Estimates for ideal, clean interfaces

| Formula | Theory | Remark | Work of separation [J/m²] |
|---|---|---|---|
| HfH2 (101) (I4/mmm)/HgPo (110) (Fm-3m) interface | surrogate r²SCAN+rVV10 | - | 1.68 |
| Nb5Te4 (100) (I4/m)/Ni2Si (100) (Pnma) interface | surrogate r²SCAN+rVV10 | - | 1.25 |
| Pm-3m LaB6(111) on Fd-3m LiGa(111) | surrogate r²SCAN+rVV10 | - | 1.13 |
| FeAl3Si2 (110) (Pbcn)/NbRh3 (111) (Pm-3m) interface | surrogate r²SCAN+rVV10 | - | 4.26 |
| P-4m2 InGaSb2(100) [zincblende (110)] on I41/amd LuVO4(100) | surrogate r²SCAN+rVV10 | - | 0.59 |
| Rh2P (110) (Fm-3m)/SnO2 (110) (P4_2/mnm) interface | surrogate r²SCAN+rVV10 | this method failed a lab check: work of separation | 1.36 |
| HoRh (110) (Pm-3m)/As (0001) (R-3m) interface | surrogate r²SCAN+rVV10 | - | 1.91 |
| Nb(110) on RhSi(001) (FeSi structure) | surrogate r²SCAN+rVV10 | this method has passed no lab check, and failed one on pairs that react | 3.86 |